The following values are all machine-learning estimates of the named functional's results, rather than calculations or measurements. Some random noise has been added.

Next is a substitutional beryllium atom at the interface that Ge(001) forms with Ni2P (remark: an idealized interface), where ML-r²SCAN puts the bulk-to-interface segregation energy at -0.9 eV.
ML-r²SCAN puts the segregation energy (negative when the best interface site is more stable than a site inside the semiconductor) for substitutional carbon at the interface that Si(111) forms with Pt (remark: an idealized interface) at -0.5 eV.
The ML-HSE06 data give the complex binding energy for neutral pair from neutral constituents (positive if bound) for interstitial C next to interstitial N in zinc-blende SiGe (F-43m, an ordered alloy) as 2.3 eV.
The ML-r²SCAN number for the relaxed film-substrate work of separation of Cu(001)/CrB-structured TaB(111) with 11.7 atoms of silicon per square nanometre between film and substrate (remark: not checked against measurements) is 2.25 J m⁻².
Q: What is the ML-r²SCAN work of separation after relaxation for the Ag(001)/rutile-structured SnO2(101) boundary decorated with fluorine at an areal density of 5.5 nm^-2 (remark: not checked against measurements)? A: 1.64 J m⁻².
In the case of the Ta(Si)–Cr(i) complex in zinc-blende SiC, the binding energy (positive if they attract) (between neutral defects) from ML-HSE06 is about 1.5 eV.
ML-HSE06 | F_i-F_i in zinc-blende Si0.5Ge0.5 (alloy with ordered site occupancy) | binding energy Eb (neutral defects, positive = bound) | about 1.1 eV
Modelling Ag(111) bonded to spinel-structured MgAl2O4(001) with chromium at 0.82 monolayer coverage in between (remark: not checked against measurements) with ML-r²SCAN, one finds that the relaxed work of separation is 0.87 J m⁻².
The ML-HSE06 number for the complex binding energy (neutral pair from neutral constituents, positive if bound) of substitutional Al neighboring substitutional Sr in diamond-cubic Ge (Fd-3m, #227) is 0.46 eV.
The predicted association energy (neutral defects, energy cost of separating the pair) for Bi_O-Pt_i in hexagonal lanthanum oxide (P-3m1), using ML-HSE06, is about 3.5 eV.
If you need the binding energy E_b for neutral pair from neutral constituents (positive if bound) for an aluminum-on-germanium substitution paired with a scandium-on-silicon substitution in zinc-blende Si0.5Ge0.5 (an ordered alloy), ML-HSE06 gives 0.4 eV.
What does ML-HSE06 give for the interstitial-to-cluster binding energy of a single Ge3V defect in diamond cubic Si after capturing the zinc interstitial (remark: all defects neutral)? 5.3 eV.
Method: ML-r²SCAN; property: minimum segregation energy (interface minus semiconductor interior, at the most favourable site); structure: germanium at a site normally held by Si at the interface of Si(111) with an overlayer of ErS (remark: an idealized interface); value: 0.2 eV.
For the $\mathrm{Mn_{i}}$–$\mathrm{P_{O}}$ pair in α-quartz GeO$_{2}$, ML-HSE06 gives the association energy (positive if bound) for neutral defects as about 3.8 eV.
Evaluating the Eb (neutral pair from neutral constituents, positive = bound) for an indium substitutional complexed with a titanium interstitial in diamond-cubic germanium with ML-HSE06 gives 1.6 eV.
For an extra boron atom between lattice sites at the interface of SiGe(110) with an overlayer of TaB (remark: an idealized interface), the segregation energy (dopant energy at the best interface site minus that inside the semiconductor) expected from ML-r²SCAN is -3.4 eV.
